Machine-learning estimates, not calculations

Q: What does estimated HSE06 give for Ta on the Ge sublattice next to the Be-on-Ge substitution in rutile GeO2 (P42/mnm)?
A: The pair binding energy at total charge +1 is 0.44 eV.

Q: What does ML-estimated HSE06 give for F on P's site next to Sn on In's site in cubic InP (F-43m)?
A: The fixed-charge binding energy (q = +3) is -0.7 eV.

Q: What does surrogate HSE06 give for the Bi_C-Sn_C pair in zinc-blende SiC?
A: The energy gain upon Bi_C(+1) + Sn_C(0) → Bi_C–Sn_C(+1) is -0.21 eV.

Task: estimate the estimated HSE06 result for Na on Mg's site next to P on O's site in rock-salt MgO.
Answer: pair binding energy at total charge +2 1.9 eV

Task: estimate the ML-HSE06 result for a nearest-neighbor pair of Zn in place of one Y atom and Hf replacing an Y atom in cubic Y2O3 (Ia-3).
Answer: binding energy for all-neutral constituents 4.62 eV

Q: What does surrogate HSE06 give for La on Zn's site next to a vacancy of O in wurtzite ZnO (P63mc)?
A: The binding energy for La_Zn(+1) + v_O(+2) → La_Zn–v_O(+3) is -0.74 eV.

Task: estimate the ML-predicted HSE06 result for Mn in place of one Ga atom paired with a Na atom at an interstitial site in β-Ga2O3.
Answer: neutral-state association energy 2 eV

Q: What does ML-predicted HSE06 give for the nearest-neighbour pair of the Li_Al substitutional defect and Na occupying one Al site in θ-Al2O3?
A: The binding energy for E_F pinned at mid-gap is -1.81 eV.

Task: estimate the ML-predicted HSE06 result for substitutional Pd on the Si site paired with interstitial Co at nearest-neighbour distance in c-Si.
Answer: binding energy (positive if they attract) (Pd_Si(-1) + Co_i(0) → Pd_Si–Co_i(-1)) 1.17 eV

Q: What does ML-HSE06 give for La on Ga's site next to interstitial Be in In0.5Ga0.5As, with In and Ga in alternate (001) planes (the real alloy is mostly random)?
A: The binding energy with pair and constituents neutral is 0.23 eV.

Q: What does estimated HSE06 give for Fe occupying one Ti site adjacent to Nb substituting for Ti in tetragonal SrTiO3 (I4/mcm)?
A: The pair binding energy for a Fermi level at the host's own trapped hole's level is -0.01 eV.

Q: What does ML-predicted HSE06 give for a complex of the S-on-P substitution and Fe substituting for Ga at nearest-neighbour separation in zinc-blende GaP (F-43m)?
A: The stabilization energy of the pair in Fe_Ga(0) + S_P(+1) → Fe_Ga–S_P(+1) is 0.21 eV.

Task: estimate the ML-estimated HSE06 result for the N vacancy immediately neighbouring Y on the Ga sublattice in wurtzite GaN (P63mc).
Answer: binding energy for Y_Ga(0) + v_N(+1) → Y_Ga–v_N(+1) 0.46 eV

Task: estimate the ML-estimated HSE06 result for the Ge-on-Si substitution and Li occupying one Si site side by side in low quartz (SiO2).
Answer: binding energy of the pair in charge state -3 0.19 eV

Q: What does ML-predicted HSE06 give for a single F interstitial as a nearest neighbour of substitutional P on the Ga site in zinc-blende GaAs?
A: The binding energy (positive if they attract) (P_Ga(0) + F_i(-1) → P_Ga–F_i(-1)) is 0.39 eV.

Q: What does estimated HSE06 give for the nearest-neighbour configuration of As occupying one B site and Ta at a site normally held by B in zinc-blende BAs?
A: The pair binding energy for a Fermi level at the valence band's top is -1.31 eV.